Calculated results with some random noise added

* α-quartz SiO₂, nitrogen replacing oxygen complexed with an oxygen vacancy (N_O–V_O): approximate hybrid DFT (HSE06) (remark: N_O–v_O(0) has rearranged away from the named sites) association energy (neutral defects, energy cost of separating the pair) 1.91 eV
* HfO2 (space group Pca21), F on O's site next to interstitial O: approximate hybrid DFT (HSE06) (remark: F_O–O_i(-1) has rearranged away from the named sites; the host may rearrange around F_O–O_i(-3)) (1-/3-) charge transition level above the VBM 5.8 eV
* monoclinic ZrO₂ (space group P2₁/c), germanium replacing zirconium complexed with scandium replacing zirconium (Ge_Zr–Sc_Zr): approximate hybrid DFT (HSE06) (remark: the host may rearrange around Ge_Zr–Sc_Zr(+1)) (1+/0) charge transition level above the VBM 0.77 eV
* 3C-SiC (space group F4̄3m), aluminum replacing silicon complexed with boron replacing carbon (Al_Si–B_C): approximate hybrid DFT (HSE06) (1-/2-) charge transition level above the VBM 1.94 eV
* α-Al₂O₃, beryllium replacing aluminum (Be_Al): approximate hybrid DFT (HSE06) (1+/0) charge transition level above the VBM 0.91 eV
* diamond cubic Si (space group Fd-3m), B on Si's site next to Sn on Si's site: approximate hybrid DFT (HSE06) association energy (neutral defects, energy cost of separating the pair) -0.38 eV